Calculated results with some random noise added

Crystal	Symmetry	System	Functional	Remark	Result
α-Al2O3	-	interstitial H next to interstitial H	approximate HSE06	-	complex binding energy for total charge -2 -0.42 eV
zinc-blende GaAs	-	complex of a Te_As substitution and Zn replacing a Ga atom	approximate HSE06	-	E_B (neutral) 1.66 eV
4H-SiC	-	O substituting for C directly beside Mg occupying one Si site	approximate HSE06	-	binding energy (attraction positive) for Mg_Si(-1) + O_C(+2) → Mg_Si–O_C(+1) 2.81 eV
monoclinic HfO2	P21/c	Ba on Hf's site next to Lu on Hf's site	approximate HSE06	-	binding energy of the complex formed via Ba_Hf(-2) + Lu_Hf(-1) → Ba_Hf–Lu_Hf(-3) -0.26 eV
silicon	-	1NN complex of interstitial C with Ge at a site normally held by Si	approximate HSE06	-	binding energy (positive if they attract) (Fermi level at mid-gap) 0.2 eV
wurtzite AlN	-	1NN complex of a vacant Al site with Zr at a site normally held by Al	approximate HSE06	v_Al can rearrange into a lower defect	pair binding energy (Zr_Al(+1) + v_Al(-2) → Zr_Al–v_Al(-1)) 1.7 eV